Please note that all values here are machine-learned estimates of the indicated method's results, not actual calculations or measurements. Some random noise has been added.

The entry for the Cu(001)-on-SiC(11-20) (4H structure) interface carrying Mn at an areal density of 6.5 nm^-2 (remark: this method failed its lab check) records the ML-estimated r2SCAN+rVV10 separation energy per unit area (after relaxation, impurity kept on the side that minimizes the energy) as 3.19 J/m².
If you need the separation energy per unit area (after relaxation, impurity kept on the side that minimizes the energy) for an interface holding 14.3 atoms/nm² of S between Ti(0001) and orthorhombic perovskite-type LaScO3(010) (remark: this method failed a lab check: a work of adhesion's change between two substrates), ML-estimated r2SCAN+rVV10 gives 0.3 J/m2.
Going by ML-estimated r2SCAN+rVV10, the relaxed adhesion energy (work per area to split the interface, minimized over which surface keeps the impurity) for Rh(111) on VN(001) (rock salt structure) with 0.62 ML of F trapped beneath the film (remark: this method has passed no lab check, and failed one on pairs that react) should be 0.8 J/m².
What does ML-estimated r2SCAN+rVV10 give for the film-substrate work of separation (including relaxation, with the impurity remaining on the surface where it is more stable) of an interface holding 2/3 ML of Cl between Sn(100) and C54-type TiSi2(001) (remark: this method has passed no lab check, and failed one on pairs that react)? 0.4 J/m2.
We consider Ag(111)/B-type pentoxide-type Ta2O5(100) with 1.2e15 Al atoms per square centimetre between film and substrate (remark: not checked against measurements), for which the ML-estimated r2SCAN relaxed adhesion energy (work per area to split the interface, minimized over which surface keeps the impurity) is 0.7 J/m².
ML-estimated r2SCAN | the Nb(110)/anti-CdI2-type Ta2C(01-11) interface with F at a coverage of 1/4 ML (remark: not checked against measurements) | relaxed work of separation (impurity left on the energetically preferred surface) | 2.2 J/m2
Going by ML-estimated r2SCAN, the relaxed interfacial work of separation for the interface between Au(111) and Pt-ended PtCoO2(0001) (delafossite structure) containing 1.3e15 atoms/cm² of H (remark: not checked against measurements) should be 0.1 J/m².
In ML-estimated r2SCAN, the work of adhesion (energy per area to part the interface into relaxed surfaces, leaving the impurity where the energy is lower) associated with MoO2(010) (tugarinovite structure) coated with Re(0001), with 5.0 atoms of C per square nanometre at the boundary (remark: not checked against measurements) is about 1.3 J/m2.
ML-estimated r2SCAN+rVV10 relaxed adhesion energy (work per area to split the interface, minimized over which surface keeps the impurity) for the Sn(100)/Ga2O3(100) (β-gallia structure) stack with a sheet density of 4.9e14 C atoms per cm² between the layers (remark: this method failed a lab check: a work of adhesion's change between two substrates): 0.5 J/m2.
When rock salt-type TaN(110) coated with Cu(001), with 6.1e14 F atoms per square centimetre at the boundary (remark: this method has passed no lab check, and failed one on pairs that react) is treated with ML-estimated r2SCAN+rVV10, the interfacial work of separation is about 0.84 J/m².
We consider the Bi(0001)/fluorite-type NiSi2(110) stack with Si at 1.86 monolayer coverage between the layers (remark: this method has passed no lab check, and failed one on pairs that react), for which the ML-estimated r2SCAN+rVV10 relaxed work of adhesion is 0.59 J/m².
